Estimates, from a fitted model

# ML-estimated lattice parameter a [Å]; ML-estimated total thermal conductivity [W/(cm K)]; ML-estimated highest phonon frequency [cm^-1]
Eu2ZnGe2 (#127): 7.0, 0.030, 210
CuH2Mn2I2ClO2 (#142): 7.7, 0.012, 1700
GdAgAl (P-62m): 7.5, 0.12, 240
Mn2SeN (P4/nmm): 3.53, 0.09, 550
Mg2Rh14B (#136): 7.6, 0.39, 370
RuCrNiPdPt (#225): 3.70, 0.23, 250
SmAlTl (#189): 6.25, 0.10, 270
Cu0.8Ni0.2 (Fm-3m): 4.34, 1.9, 260